Predictions of a model fitted to DFT for possibly hypothetical materials:

crystal  space group  method  formation energy per atom [eV per atom]
MoMn4SiC  Cmc21  ML-DFT-r2SCAN  -0.15